Rough figures, taken from calculations and perturbed at random.

Approximate DFT (r2SCAN) vacancy formation energy E_f for diffusion of the Mg_Ti-V_Ti complex in hcp titanium: about 2.3 eV.
The conduction band step from MoTe₂ to ZrSSe for a bilayer with ZrSSe on top of MoTe₂ (remark: unreliable, as it has next to no gap), according to approximate r2SCAN+rVV10 with HSE06 band edges, is about -1.3 eV.
Question: For sample 2 of the contact of amorphous Ti₀.₃₃Si₀.₆₇ on silicon with Si replaced by As at plane 2, site 1 (4 Si neighbours), what is the bulk-to-site segregation energy in approximate HSE06 with spin–orbit coupling? Answer: -1.33 eV.
Approximate DFT (r2SCAN) metastable E(+/0) - E_VBM for a nearest-neighbor Zr_Si–V_O pair in low quartz (silica): about 1.66 eV.
The approximate hybrid DFT (HSE06) data give the metastable E(2+/+) - E_VBM for a nearest-neighbor W_Hf–Oᵢ pair in m-hafnium oxide (remark: W_Hf–O_i(+2) is lower with its parts further apart) as 1.81 eV.
The entry for a-SiO₁.₄₅N₀.₃₆ deposited on 3C-SiC (remark: a learned potential made the glass; this method failed its lab check) records the approximate r2SCAN with hybrid band edges hole barrier height as 1.7 eV.
For a nearest-neighbor Ga_Al–Zr_Al pair in alpha-alumina (R-3c, #167), we find the approximate hybrid DFT (HSE06) association energy (isolated defects minus complex) for neutral pair from neutral constituents to be -0.1 eV.
Our approximate hybrid DFT (HSE06) estimate of the E(0/−) - E_VBM for the Hᵢ defect in cubic boron arsenide is 0.9 eV.
Within approximate r2SCAN+rVV10 with HSE06 band edges, the n-type Schottky barrier for a film of TiSi₂(001) [Fddd] on CaO(100) [Fm-3m] (remark: this method failed a lab check: a barrier's change between two metals on one substrate) comes to 1.59 eV.
Evaluating the association energy (isolated defects minus complex) for neutral pair from neutral constituents for a nearest-neighbor Sc_Hf–Y_Zr pair in HZO (HfZrO₄) (Pc, #7, chemically ordered alloy) with approximate hybrid DFT (HSE06) gives 0.62 eV.
The approximate r2SCAN+rVV10 with HSE06 band edges result for the valence band step from HfS₂ to AlAs of F-43m AlAs(110) on P-3m1 HfS2(0001) is 1.04 eV.
The approximate DFT (r2SCAN) result for the ΔE_seg (GaAs bulk → interface) of nitrogen substituted for arsenic at the interface of In₀.₂₅Ga₀.₇₅As grown on GaAs(001) (2D concentration of 0.78×10¹⁴ atoms per cm²) is -0.26 eV.
The E_CBM - E(−/2−) that approximate hybrid DFT (HSE06) assigns to a nearest-neighbor Ge_Si–Mg_Si pair in beta-silicon nitride (remark: Ge_Si–Mg_Si(-2) is lower with its parts further apart) is 4.39 eV.
Going by approximate hybrid DFT (HSE06), the association energy (isolated defects minus complex) for (As_C–O_C)⁺ formed from As_C⁺ + O_C⁰ for a nearest-neighbor As_C–O_C pair in diamond (carbon) should be 1.4 eV.
With approximate DFT (r2SCAN), the Eb (solute–vacancy, positive = attractive) for diffusion of the Zn_Nb-V_Nb complex in niobium (Nb) is about 0.30 eV.
If approximate DFT (r2SCAN) is used for In hopping between interstitial positions in garnet YAG (+3 charge state), the resulting ΔEm for 3D migration is about 1.3 eV.
Note that the approximate hybrid DFT (HSE06) energy of segregation from the silicon interior to the interface for the Si₀.₇₅Ge₀.₂₅/Si(001) heterojunction with Sb on an interfacial Ge or Si site (2D concentration of 1.69×10¹⁴ atoms per cm²) (remark: the alloy is an ordered stand-in) is 0.0 eV.
In this work, the E_CBM - E(2−/3−) for a nearest-neighbor O_N–O_N pair in beta-silicon nitride (remark: the host may rearrange around O_N–O_N(-2); some electrons of O_N–O_N(-3) may be the host's own) at the approximate hybrid DFT (HSE06) level is about 0.30 eV.
